According to an ML model of a dielectric-dependent hybrid with spin–orbit coupling, β-In0.25Ga1.75O3/β-Al0.25In0.5Ga1.25O3 on β-Ga2O3(−201) (remark: this method failed a lab check) has a valence band offset ΔEv (positive if lower in β-Al₀.₂₅In₀.₅Ga₁.₂₅O₃) of -0.24 eV.
According to an ML model of a dielectric-dependent hybrid with spin–orbit coupling, the LaScO₃/KTaO₃ heterojunction, strained to K₀.₅Ag₀.₅TaO₃ (001) (remark: this method failed a lab check) has a valence band offset ΔEv (positive if lower in KTaO₃) of 0.13 eV.
At the ML model of a dielectric-dependent hybrid with spin–orbit coupling level, the BaTiO₃/LaScO₃ heterojunction, strained to KTa₀.₅Nb₀.₅O₃ (001) (remark: this method failed a lab check) shows a valence band offset ΔEv (positive if lower in LaScO₃) of 0.23 eV.
According to an ML model of a dielectric-dependent hybrid with spin–orbit coupling, the PbHfO₃/PbZrO₃ heterojunction, strained to PbZr₀.₇₅Sn₀.₂₅O₃ (001) (remark: this method failed a lab check) has a valence band offset ΔEv (positive if lower in PbZrO₃) of -0.02 eV.
According to an ML model of a dielectric-dependent hybrid with spin–orbit coupling, the Sr₀.₅Pb₀.₅Zr₀.₂₅Ti₀.₇₅O₃/NaNbO₃ heterojunction, strained to PrScO₃ (001) (remark: this method failed a lab check) has a valence band offset ΔEv (positive if lower in NaNbO₃) of 0.71 eV.
According to an ML model of a dielectric-dependent hybrid with spin–orbit coupling, β-Al1.25Ga0.75O3/β-Al0.75In0.5Ga0.75O3 on β-Al0.25Ga1.75O3(−201) (remark: this method failed a lab check) has a valence band offset ΔEv (positive if lower in β-Al₀.₇₅In₀.₅Ga₀.₇₅O₃) of -0.59 eV.
According to an ML model of a dielectric-dependent hybrid with spin–orbit coupling, the K₀.₅Na₀.₅Ta₀.₅Nb₀.₅O₃/KTa₀.₂₅Sb₀.₇₅O₃ heterojunction, strained to PbSnO₃ (001) (remark: this method failed a lab check) has a valence band offset ΔEv (positive if lower in KTa₀.₂₅Sb₀.₇₅O₃) of 0.36 eV.
At the ML model of a dielectric-dependent hybrid with spin–orbit coupling level, the Ca₀.₅Pb₀.₅HfO₃/KTaO₃ heterojunction, strained to LaScO₃ (001) (remark: this method failed a lab check) shows a valence band offset ΔEv (positive if lower in KTaO₃) of 0.95 eV.
According to an ML model of a dielectric-dependent hybrid with spin–orbit coupling, β-Al0.25In0.25Ga1.5O3/β-In0.25Ga1.75O3 on β-Al0.75Ga1.25O3(001) (remark: this method failed a lab check) has a valence band offset ΔEv (positive if lower in β-In₀.₂₅Ga₁.₇₅O₃) of 0.00 eV.
According to an ML model of a dielectric-dependent hybrid with spin–orbit coupling, β-Al0.75In0.25GaO3/β-Al1.25In0.5Ga0.25O3 on β-Al0.5Ga1.5O3(010) (remark: this method failed a lab check) has a valence band offset ΔEv (positive if lower in β-Al₁.₂₅In₀.₅Ga₀.₂₅O₃) of 0.15 eV.
At the ML model of a dielectric-dependent hybrid with spin–orbit coupling level, the β-Al₁.₂₅In₀.₅Ga₀.₂₅O₃/β-AlIn₀.₂₅Ga₀.₇₅O₃ heterojunction, strained to β-Ga₂O₃ (001) (remark: this method failed a lab check) shows a valence band offset ΔEv (positive if lower in β-AlIn₀.₂₅Ga₀.₇₅O₃) of 0.03 eV.
According to an ML model of a dielectric-dependent hybrid with spin–orbit coupling, the β-(Al₀.₁₂₅Ga₀.₈₇₅)₂O₃/β-Al₀.₅In₀.₅GaO₃ heterojunction, strained to β-Al₀.₅Ga₁.₅O₃ (001) (remark: this method failed a lab check) has a valence band offset ΔEv (positive if lower in β-Al₀.₅In₀.₅GaO₃) of -0.28 eV.
At the ML model of a dielectric-dependent hybrid with spin–orbit coupling level, the β-Ga₂O₃/β-(Al₀.₆₂₅Ga₀.₃₇₅)₂O₃ heterojunction, strained to β-Al₀.₂₅Ga₁.₇₅O₃ (001) (remark: this method failed a lab check) shows a valence band offset ΔEv (positive if lower in β-Al₁.₂₅Ga₀.₇₅O₃) of 0.19 eV.
According to an ML model of a dielectric-dependent hybrid with spin–orbit coupling, the β-(Al₀.₇₅Ga₀.₂₅)₂O₃/β-AlIn₀.₅Ga₀.₅O₃ heterojunction, strained to β-Al₀.₂₅Ga₁.₇₅O₃ (001) (remark: this method failed a lab check) has a valence band offset ΔEv (positive if lower in β-AlIn₀.₅Ga₀.₅O₃) of -0.39 eV.
According to an ML model of a dielectric-dependent hybrid with spin–orbit coupling, CaSn0.5Ti0.5O3/KTa0.25Sb0.75O3 on KTaO3(001) (remark: this method failed a lab check) has a valence band offset ΔEv (positive if lower in KTa₀.₂₅Sb₀.₇₅O₃) of 0.15 eV.
According to an ML model of a dielectric-dependent hybrid with spin–orbit coupling, the PbTiO₃/SrSn₀.₅Ge₀.₅O₃ heterojunction, strained to K₀.₅Na₀.₅Nb₀.₅Sb₀.₅O₃ (001) (remark: this method failed a lab check) has a valence band offset ΔEv (positive if lower in SrSn₀.₅Ge₀.₅O₃) of 1.59 eV.
At the ML model of a dielectric-dependent hybrid with spin–orbit coupling level, the K₀.₅Na₀.₅TaO₃/Ba₀.₅Ca₀.₅TiO₃ heterojunction, strained to KTaO₃ (001) (remark: this method failed a lab check) shows a valence band offset ΔEv (positive if lower in Ba₀.₅Ca₀.₅TiO₃) of -0.32 eV.
According to an ML model of a dielectric-dependent hybrid with spin–orbit coupling, β-Ga2O3/β-Al0.75In0.5Ga0.75O3 on β-Al0.75Ga1.25O3(010) (remark: this method failed a lab check) has a valence band offset ΔEv (positive if lower in β-Al₀.₇₅In₀.₅Ga₀.₇₅O₃) of -0.11 eV.
According to an ML model of a dielectric-dependent hybrid with spin–orbit coupling, the Sr₀.₅Pb₀.₅Zr₀.₇₅Hf₀.₂₅O₃/LaLuO₃ heterojunction, strained to SrTiO₃ (001) (remark: this method failed a lab check) has a valence band offset ΔEv (positive if lower in LaLuO₃) of 0.35 eV.
At the ML model of a dielectric-dependent hybrid with spin–orbit coupling level, β-Al1.5Ga0.5O3/β-Al1.25Ga0.75O3 on β-Al0.25Ga1.75O3(001) (remark: this method failed a lab check) shows a valence band offset ΔEv (positive if lower in β-Al₁.₂₅Ga₀.₇₅O₃) of -0.08 eV.
According to an ML model of a dielectric-dependent hybrid with spin–orbit coupling, the Ca₀.₅Pb₀.₅SnO₃/KNb₀.₂₅Sb₀.₇₅O₃ heterojunction, strained to LaScO₃ (001) (remark: this method failed a lab check) has a valence band offset ΔEv (positive if lower in KNb₀.₂₅Sb₀.₇₅O₃) of 0.86 eV.
According to an ML model of a dielectric-dependent hybrid with spin–orbit coupling, the KTa₀.₇₅Nb₀.₂₅O₃/K₀.₅Na₀.₅Nb₀.₅Sb₀.₅O₃ heterojunction, strained to Ba₀.₅Pb₀.₅TiO₃ (001) (remark: this method failed a lab check) has a valence band offset ΔEv (positive if lower in K₀.₅Na₀.₅Nb₀.₅Sb₀.₅O₃) of 0.27 eV.
At the ML model of a dielectric-dependent hybrid with spin–orbit coupling level, the Sr₀.₅Pb₀.₅TiO₃/PbHf₀.₂₅Ti₀.₇₅O₃ heterojunction, strained to NaNbO₃ (001) (remark: this method failed a lab check) shows a valence band offset ΔEv (positive if lower in PbHf₀.₂₅Ti₀.₇₅O₃) of 0.04 eV.
According to an ML model of a dielectric-dependent hybrid with spin–orbit coupling, the BaHf₀.₇₅Ti₀.₂₅O₃/PbTiO₃ heterojunction, strained to CaSnO₃ (001) (remark: this method failed a lab check) has a valence band offset ΔEv (positive if lower in PbTiO₃) of -1.40 eV.